Estimates for ideal, clean interfaces

- P-421c Pd4S(100) on I-4 Zr3Te(110): ML-predicted r2SCAN+rVV10 work of separation 5.23 J/m²
- I41md TaAs(001) on Cmcm Pd3S(111): ML-predicted r2SCAN+rVV10 work of separation 4.09 J/m²
- fcc aluminum (100)/orthorhombic strontium hydride (011) stack: ML-predicted r2SCAN+rVV10 (remark: this method failed a lab check: work of separation) work of separation 0.85 J/m²
- orthorhombic palladium monosilicide (101)/orthorhombic IrGe (101) stack: ML-predicted r2SCAN+rVV10 work of separation 3.58 J/m²
- P63/mmc LiO(10-12) on Pa-3 RuTe2(110): ML-predicted r2SCAN+rVV10 work of separation 1.07 J/m²
- P-421c Pd4S(110) on I-42d ZnSiAs2(100): ML-predicted r2SCAN+rVV10 (remark: this method failed a lab check: work of separation) work of separation 2.55 J/m²
- Fd-3m ScNi2(110) on P-4m2 AlInAs2(112) [zincblende (110)]: ML-predicted r2SCAN+rVV10 (remark: this method failed a lab check: work of separation) work of separation 2.68 J/m²
- cubic gallium phosphide (110)/monoclinic lanthanum tantalate (100) stack: ML-predicted r2SCAN+rVV10 work of separation 0.9 J/m²
- monoclinic Co2Al9 (101)/hexagonal zirconium diboride (0001) stack: ML-predicted r2SCAN+rVV10 work of separation 4.18 J/m²
- rhombohedral NaTmS2 (10-14)/orthorhombic perovskite sodium magnesium fluoride (101) stack: ML-predicted r2SCAN+rVV10 work of separation 1.05 J/m²
- orthorhombic YCuS2 (001)/monoclinic yttrium niobate (22-1) stack: ML-predicted r2SCAN+rVV10 work of separation 0.67 J/m²
- P63/m Ti3Se4(10-10) on Cmc21 Sr2Nb2O7(010): ML-predicted r2SCAN+rVV10 (remark: this method failed a lab check: work of separation) work of separation 1.25 J/m²